ML estimates for real and hypothetical materials (not first-principles results):

Within ML-HSE06 hybrid DFT, the (0001) surface of ThAg2As2 (P-3m1) (from the bulk band edges) is found to have an IP of 4.5 eV.

Within ML-HSE06 hybrid DFT, Fr2NiF4(116) (I4/mmm) (from the bulk band edges) is found to have an IP of 6.5 eV.

Within ML-HSE06 hybrid DFT, magnesium germanium arsenide(102) (I-42d) (from the bulk band edges) is found to have an IP of 5.3 eV.

Within ML-HSE06 hybrid DFT, Cd2RhF8(20-1) (C2/m) (from the bulk band edges) is found to have an IP of 9.7 eV.

La3MnFeS7(11-20) (P63) (from the bulk band edges) was studied in ML-HSE06 hybrid DFT, where its IP equals 4.4 eV.

Within ML-HSE06 hybrid DFT, Nd8O9Se3(40-1) (C2/m) (from the bulk band edges) (remark: 4f levels left out) is found to have an IP of 5.3 eV.

Within ML-r2SCAN meta-GGA, CaInGaS4(001) (Cmcm) (from the bulk band edges) is found to have an IP of 5.3 eV.

Within ML-r2SCAN meta-GGA, calcium molybdate(001) (I41/amd) (from the bulk band edges) is found to have an IP of 8.2 eV.

The (100) surface of Na4Al2H8BrClO8 (P1) (from the bulk band edges) was studied in ML-HSE06 hybrid DFT, where its IP equals 7.0 eV.

Ba5SnTe6(131) (C2/m) (from the bulk band edges) was studied in ML-HSE06 hybrid DFT, where its IP equals 4.6 eV.

Within ML-HSE06 hybrid DFT, RbVO(SO4)2(013) (P212121) (from the bulk band edges) is found to have an IP of 9.1 eV.

GdYO3(110) (Pnma) (from the bulk band edges) was studied in ML-r2SCAN meta-GGA, where its IP equals 4.9 eV.

TiGeVO6(110) (P42nm) (from the bulk band edges) was studied in ML-r2SCAN+U, where its IP equals 7.0 eV.

C22H16O(001) (P-1) (from the bulk band edges) was studied in ML-r2SCAN meta-GGA, where its IP equals 4.9 eV.

Within ML-HSE06 hybrid DFT, strontium sulfite(001) (P21/m) (from the bulk band edges) is found to have an IP of 6.6 eV.

Within ML-r2SCAN meta-GGA, basic mercuric sulfate(10-10) (P3121) (from the bulk band edges) is found to have an IP of 7.0 eV.

Within ML-r2SCAN meta-GGA, the (110) surface of NaAlS2 (I-42d) (from the bulk band edges) is found to have an IP of 6.4 eV.

BaCSiS4(001) (P21/m) (from the bulk band edges) was studied in ML-HSE06 hybrid DFT, where its IP equals 6.0 eV.

Within ML-r2SCAN meta-GGA, CsVAl2O6(110) (Pmn21) (from the bulk band edges) is found to have an IP of 7.0 eV.

Cd2Ge2SbP3(01-12) (R-3) (from the bulk band edges) was studied in ML-r2SCAN+rVV10, where its IP equals 4.9 eV.

Within ML-r2SCAN+U, the (10-1) surface of C14H16N2O2 (P21) (from the bulk band edges) is found to have an IP of 5.6 eV.

ZrNiF6(131) (C2/m) (from the bulk band edges) was studied in ML-HSE06 hybrid DFT, where its IP equals 9.9 eV.

The (111) surface of Fe17InO24 (P1) (from the bulk band edges) was studied in ML-HSE06 hybrid DFT, where its IP equals 5.1 eV.

FrY2CuS4(010) (Cmcm) (from the bulk band edges) was studied in ML-HSE06 hybrid DFT, where its IP equals 2.9 eV.